Surrogate-model predictions

rhombohedral AgInO2(01-12) with a tetragonal MgSb2O6(100) overlayer; estimated r²SCAN+rVV10; work of separation 0.99 J/m²
tetragonal Gd2BiO2(103) with a hexagonal Sc5Ge3(10-11) overlayer; estimated r²SCAN+rVV10; work of separation 1.96 J/m²
trigonal SrZn2P2(0001) with a cubic AlAs(111)A overlayer; estimated r²SCAN+rVV10; work of separation 1.33 J/m²
trigonal Er2O2Se(0001) with a trigonal PbSb2O6(10-11) overlayer; estimated r²SCAN+rVV10; work of separation 1.35 J/m²
Im-3m Na(111) on Fm-3m Al(111); estimated r²SCAN+rVV10; work of separation 0.8 J/m²
tetragonal CuGaSe2(101) with a hexagonal Pd2Si(0001) overlayer; estimated r²SCAN+rVV10 (remark: this method failed a lab check: work of separation); work of separation 1.32 J/m²
orthorhombic Cs2P3(001) with a tetragonal Nb5Ge3(110) overlayer; estimated r²SCAN+rVV10 (remark: this method failed a lab check: work of separation); work of separation 0.42 J/m²
orthorhombic CaZrO3(100) with a cubic ZrRu(110) overlayer; estimated r²SCAN+rVV10 (remark: this method failed a lab check: work of separation); work of separation 2.24 J/m²
Fm-3m Au(111) on I41/amd ScPO4(100); estimated r²SCAN+rVV10 (remark: this method failed a lab check: work of separation); work of separation 0.48 J/m²
cubic FeCo(110) with a cubic LaS(100) overlayer; estimated r²SCAN+rVV10; work of separation 1.73 J/m²
hexagonal Tb(0001) with a monoclinic MoTe2(001) overlayer; estimated r²SCAN+rVV10; work of separation 1.94 J/m²
orthorhombic W2C(101) with a tetragonal NbTe4(110) overlayer; estimated r²SCAN+rVV10; work of separation 2.43 J/m²
P63/mmc Ru(10-10) on Pnma GeS(100); estimated r²SCAN+rVV10 (remark: this method failed a lab check: work of separation); work of separation 2.73 J/m²
cubic SnTe(110) with a trigonal SrSb2O6(10-11) overlayer; estimated r²SCAN+rVV10; work of separation 0.5 J/m²
I41md TaP(103) on P-3m1 SiTe2(10-10); estimated r²SCAN+rVV10; work of separation 1.06 J/m²
P-4m2 Ga2AsP(100) [zincblende (110)] on Cmcm Sr3Sn2O7(100); estimated r²SCAN+rVV10; work of separation 0.6 J/m²
Nb(110) bonded to Ti-terminated Ti2SC(0001) (211 MAX structure); estimated r²SCAN+rVV10 (remark: this method has passed no lab check, and failed one on pairs that react); work of separation 4.22 J/m²
trigonal HfS2(0001) with a rhombohedral Sr2NBr(10-14) overlayer; estimated r²SCAN+rVV10; work of separation 0.53 J/m²
R-3m KErTe2(10-14) on Imm2 SrSi6N8(100); estimated r²SCAN+rVV10; work of separation 1.31 J/m²
monoclinic HfTe3(001) with a cubic YH2(111) overlayer; estimated r²SCAN+rVV10; work of separation 1.17 J/m²
cubic BeTe(100) with a cubic RbF(100) overlayer; estimated r²SCAN+rVV10; work of separation 1.04 J/m²
P213 RhSi(111) on Fm-3m Ir(111); estimated r²SCAN+rVV10; work of separation 4.13 J/m²
trigonal HfS2(0001) with a trigonal IrGe4(10-11) overlayer; estimated r²SCAN+rVV10 (remark: this method failed a lab check: work of separation); work of separation 0.42 J/m²
Mg(0001) bonded to SrMoO4(112) (scheelite structure); estimated r²SCAN+rVV10 (remark: this method failed a lab check: a work of adhesion's change between two substrates); work of separation 0.71 J/m²